Estimates, from a fitted model

For each compound: ML-estimated band gap [eV]; ML-estimated Young's modulus [gigapascals]
RbInO2: 3.63 130
LiSb3(IO2)2: 2.67 42
S0.32Al3.68C3: 2.37 260
KP(SeO4)2: 4.47 45
In0.9Ga0.01As0.1P0.99: 1.30 80
GeIn2PbSe6: 1.64 40
BaCr2Se4: 1.08 66
SbRhSe4: 0.91 58
Si0.6C0.4O2: 8.30 66
InScO3: 4.06 200
BN0.95Nb0.05: 3.27 280
Rb2Ga0.4Sc1.6P2S9: 2.44 37
CsIn0.5W1.5O6: 4.03 59
Si2Ag2Hg3S8: 2.34 44
K2.95Rb0.05AgSn3Se8: 1.80 27
LiSiGa6: 0.94 80